# Neural-network predictions for materials that may not exist

an ML model of a dielectric-dependent hybrid + spin-orbit coupling gives the Pb₀.₅Sr₀.₅SnO₃/BaTiO₃ interface on PbZrO₃(001) (remark: this method failed a lab check) a hole barrier from the first layer into the second of 0.1 eV.
ML-r2SCAN+rVV10 with HSE06 band edges predicts that the Nb₂O₅(001) (C2/c)/LiH(100) (Fm-3m) interface has a valence offset (film less substrate) of -2.7 eV.